Surrogate-model predictions

estimated HSE06 gives Cu on Hf's site next to interstitial Ni in polar orthorhombic HfO2 (remark: shallow levels aren't counted) a ε(+1/0) measured down from the conduction band edge of 4.27 eV. ML-predicted HSE06 predicts that the nearest-neighbour configuration of substitutional La on the Mg site and Ga on the O sublattice in rock-salt MgO (remark: shallow levels aren't counted) has a +2/+1 transition level relative to the CBM (downward) of 3.81 eV. surrogate HSE06 predicts that the As_O-B_Zr complex in HfZrO4 (space group Pc) (an ordered alloy) (remark: shallow levels aren't counted) has a depth of the +4/+2 level below the CBM of 3.38 eV. ML-estimated HSE06 predicts that an extra K atom between lattice sites paired with Ca on the In sublattice at nearest-neighbour distance in c-In2O3 (remark: shallow levels aren't counted) has a +1/0 transition level relative to the CBM (downward) of 2.25 eV. ML-estimated HSE06 gives As on Zn's site next to Cd on Zn's site in zinc-blende ZnSe (space group F-43m) (remark: shallow levels aren't counted) a charge transition level (+1/0) below the conduction band minimum of 0.74 eV. ML-estimated HSE06 predicts that As replacing an O atom beside Ag replacing a Ti atom in rutile (TiO2) (remark: shallow levels aren't counted) has a +4/+2 level below the conduction band minimum of 2.16 eV. estimated HSE06 predicts that interstitial C next to interstitial Mn in wurtzite AlN (remark: shallow levels aren't counted) has a transition level below conduction band (+1/0) of 2.55 eV. ML-estimated HSE06 predicts that N on O's site next to Zn on Al's site in theta-Al2O3 (remark: shallow levels aren't counted) has a transition level below conduction band (0/-1) of 4.44 eV. surrogate HSE06 gives Fe on Sn's site next to Si on O's site in rutile SnO2 (remark: shallow levels aren't counted) a CBM-referenced depth of ε(+2/+1) of 0.56 eV. ML-estimated HSE06 predicts that a complex of a C_i interstitial and interstitial H in α-quartz SiO2 (remark: shallow levels aren't counted) has a 0/-1 level below the conduction band minimum of 3.25 eV. ML-estimated HSE06 gives substitutional Nb on the La site in the first coordination shell of one H atom in an interstitial position in hexagonal La2O3 (remark: shallow levels aren't counted) a E_C − ε(-2/-3) of 0.19 eV. ML-predicted HSE06 predicts that the nearest-neighbour pair of P substituting for C and one Bi atom in place of a host C atom in 4H-SiC (remark: shallow levels aren't counted) has a E_C − ε(+2/0) of 0.9 eV. ML-predicted hybrid DFT (HSE06) predicts that Lu on Ga's site next to interstitial vanadium (V, which isn't a vacancy) in β-Ga2O3 (space group C2/m) (remark: shallow levels aren't counted) has a transition level below conduction band (+3/+2) of 2.31 eV. ML-predicted HSE06 predicts that the Na_i defect and a single Si vacancy on neighbouring sites in diamond cubic Si (space group Fd-3m) (remark: shallow levels aren't counted) has a charge transition level (+1/0) below the conduction band minimum of 0.91 eV. surrogate HSE06 gives the nearest-neighbour configuration of O substituting for Sc and a single Fe interstitial in cubic Sc2O3 (space group Ia-3) (remark: shallow levels aren't counted) a charge transition level (-2/-3) below the conduction band minimum of 1.08 eV. ML-predicted HSE06 gives B substituting for Zr in the first coordination shell of Ga substituting for Zr in baddeleyite (ZrO2) (remark: shallow levels aren't counted) an energy of the +2/+1 transition below the conduction band bottom of 4.62 eV.